Surrogate-model predictions

formula  functional  remark  work of separation per unit area [J m⁻²]
Ba3SnO(110) (Pm-3m)/GeO2(10-10) (P3121)  estimated r²SCAN+rVV10  this method failed a lab check: work of separation  2.15